Output of a DFT surrogate for materials that may not exist (not simulated directly).

When CaAgAu3 in Cmcm is calculated with ML-r²SCAN, the room-temperature resistivity is 13.6 micro-ohm cm.
When a neutral Te vacancy in Nd4GeTe3 in I4/mmm (Te-rich) is calculated with ML-r²SCAN, the formation enthalpy is 4.24 eV.